Within ML-r2SCAN meta-GGA, Mn2ZrGe2 (space group #139) is found to have an interband ε2 at 5 eV of 10.

Within ML-r²SCAN+rVV10, Zn2SeS (space group P-4m2) is found to have an energy separation between the two lowest conduction bands of 1.3 eV.

Within ML-r²SCAN+rVV10 shifted to the HSE06 gap, Hg3SiO2F6 (space group #164) is found to have a predicted absorption onset relative to the band gap of 0.78 eV.

Within ML-r²SCANh, MoCs4O5 (space group #2) is found to have a net magnetic moment μ of 0.00 Bohr magnetons per atom.

Within ML-r²SCAN+rVV10 with HSE06 band edges, a Se dopant on a P site in silicon diphosphide (space group #55) (in the growth that favours it most) (remark: further charges may be stable) is found to have a formation energy in the 0 charge state with the Fermi level at the valence band maximum of 1.4 eV.

Within ML-r²SCAN+U, Mg3Pu4Rb2F24 (space group #14) is found to have an electron density-of-states effective mass of 21 m_e.

Sn2ZnBeAs4 (space group #82) was studied in ML-r²SCAN+rVV10 and r²SCAN, where its IR intensity of the most intense mode equals 518 km/mol.

Within ML-r2SCAN meta-GGA, europium tantalate (space group #141) is found to have a vibrational contribution to the free energy at 200 K of 49 meV atom⁻¹.

Be12H12GaCl2N (space group P21) was studied in ML-r2SCAN meta-GGA, where its r2SCAN Eg w/o SOC equals 2.6 eV.

Within ML-r2SCAN meta-GGA, a neutral Sr vacancy defect in Cu6InZn4La2Sr2 (space group #63) is found to have a change in total cell magnetization due to one vacancy of 0.00 Bohr magnetons.

Within ML-r²SCAN+rVV10, MgSiSn3Sb6 (space group #156) is found to have a single-crystal elastic constant C33 of 57 GPa.

Within ML-r2SCAN meta-GGA, Zn3Cu3S8 (space group #166) is found to have a Debye temperature of 312 K.

Within ML-r2SCAN meta-GGA, Ni2BaB2 (space group #15) is found to have a Re(ε) at 633 nm of 2.

ordered KBa0.5Sr0.5AsS4 (space group #2) was studied in ML-r²SCAN+rVV10, where its energy separation between the two lowest conduction bands equals 0.2 eV.

amorphous Si53K24Co23 oxynitride with 33% N was studied in ML-r²SCAN+rVV10 (remark: a learned potential made the glass), where its mean nearest-neighbour bond distance equals 2.18 Å.

Interstitial Zr in Y2ZrO5 (space group Cmcm) was studied in ML-HSE06 hybrid DFT (remark: further charges may be stable), where its (0/1-) acceptor level below the conduction band equals 0.6 eV.